These calculated values have been blurred a little, so none is exact

Task: estimate the approximate HSE06 result for vanadium migration by the interstitial mechanism in HfO2 [Pca21] (polar orthorhombic, charge +2, unpaired electrons: 3) (remark: r2SCAN's barrier changed by +0.32 eV from the smaller supercell to the larger, so it may not be converged in the cell's size).
Answer: migration barrier Em in the [0 0 1] direction 3.31 eV

Q: What does approximate r2SCAN give for Ca on Zn moving with a neighbouring V_Zn carrying total charge -2 in ZnO [P63mc] (wurtzite)?
A: The activation energy for migration (within the (0 0 1) plane) is 1.53 eV.

Q: What does approximate HSE06 give for As atom at an interstitial site with charge -1 in garnet Y3Al5O12 (remark: In r2SCAN a form with the displaced host atom further from the guest, or the host further rearranged, lies up to 0.4 eV below the lowest compact form; The lowest form's or the saddle's largest moves, in the smaller cell and then in HSE06, add up to over 0.8 Å, so HSE06's value is less sure)?
A: The hopping barrier for long-range diffusion (in all three dimensions) is 0.86 eV.

Task: estimate the approximate HSE06 result for Fe atom at an interstitial site with charge +3 in TiO2 (anatase, unpaired electrons: 5).
Answer: kinetic barrier to long-range diffusion (in all three dimensions) 0.98 eV

Task: estimate the approximate r2SCAN result for potassium migration by the interstitial mechanism in InP [F-43m] (zinc-blende, charge +1).
Answer: migration barrier (in all three dimensions) 1.5 eV

Task: estimate the approximate r2SCAN result for the Cl interstitial in charge state -1 in AlAs (zinc-blende) (remark: r2SCAN's barrier changed by -0.40 eV from the smaller supercell to the larger, so it may not be converged in the cell's size).
Answer: diffusion barrier (in all three dimensions) 1.44 eV

Q: What does approximate r2SCAN give for In_B bound to a nearest-neighbour B vacancy in charge state -3 in BAs [F-43m] (zinc-blende) (remark: The r2SCAN search in 216 sites also met a path whose top is at only about 3.4 eV)?
A: The migration enthalpy (in all three dimensions) is 3.92 eV.

Q: What does approximate HSE06 give for vacancy-assisted Te on As sites (with V_As) carrying total charge +2 in GaAs [F-43m] (zinc-blende) (remark: The guest and the vacancy have formal charges of one sign, so they may repel, and be kept together only by the definition; The lowest form's or the saddle's largest moves, in the smaller cell and then in HSE06, add up to over 0.8 Å, so HSE06's value is less sure)?
A: The migration barrier (in all three dimensions) is 2.61 eV.

Q: What does approximate r2SCAN give for Ru(i) carrying total charge +1 in SnO (tetragonal, unpaired electrons: 1) (remark: The search reached its limit of time before it had tried every likely hop, so a lower path is likelier than usual)?
A: The long-range migration barrier (within the (0 0 1) plane) is 0.97 eV.

Q: What does approximate r2SCAN give for Zn migration by the interstitial mechanism in AlN [P63mc] (wurtzite, charge 0)?
A: The activation energy for migration (within the (0 0 1) plane) is 0.42 eV.

Task: estimate the approximate r2SCAN result for B_Si with a neighbouring V_Si in TiSi2 [Fddd] (C54).
Answer: long-range migration barrier (along [1 1 0]) 0.98 eV

Task: estimate the approximate r2SCAN result for W interstitial [+6] in Y2O3 [Ia-3] (bixbyite) (remark: In r2SCAN a form with the displaced host atom further from the guest, or the host further rearranged, lies up to 0.9 eV below the lowest compact form).
Answer: kinetic barrier to long-range diffusion (in all three dimensions) 2.04 eV

Task: estimate the approximate r2SCAN result for the +1 state of Na(i) in WSe2 (bulk 2H) (remark: r2SCAN's barrier changed by -0.11 eV from the smaller supercell to the larger, so it may not be converged in the cell's size).
Answer: migration barrier (within the (0 0 1) plane) 0.76 eV

Task: estimate the approximate HSE06 result for migration of interstitial Ta in YF3 [Pnma] (orthorhombic, charge +2, unpaired electrons: 1).
Answer: migration energy (along [0 1 0]) 1.54 eV

Task: estimate the approximate HSE06 result for potassium migration by the interstitial mechanism in LaAlO3 [R-3c] (rhombohedral, charge +1).
Answer: long-range migration barrier (in all three dimensions) 1.45 eV

Q: What does approximate r2SCAN give for the +3 state of Ga(i) in HfSiO4 (zircon-type)?
A: The rate-limiting migration barrier (along [0 0 1]) is 0.35 eV.